Surrogate-model predictions

According to surrogate HSE, interstitial Co next to interstitial H in monoclinic HfO2 [P21/c] has a binding energy (positive if they attract) (Fermi level at the conduction band's bottom) of 0.17 eV.
According to ML-estimated HSE, a defect pair of interstitial iron and yttrium incorporated on the zirconium sublattice in monoclinic ZrO2 [P21/c] (remark: shallow levels aren't counted) has a transition level above valence band (0/-1) of 3.93 eV.
According to estimated HSE, La on C's site next to Ni on C's site in 4H-SiC [P63mc] has a binding energy (positive if they attract) (La_C(-1) + Ni_C(-1) → La_C–Ni_C(-2)) of 0.55 eV.